orthorhombic Sc₄SnTeS₂ (Cmcm) / ML-r2SCAN+rVV10 (remark: probably metallic, and in good metals electrons carry most of the heat) / minimum phonon thermal conductivity: 0.8 W/mK
orthorhombic CrSi₃ (Pnma) / ML-DFT-r2SCAN / vibrational Helmholtz free energy at 100 K: 57 meV atom⁻¹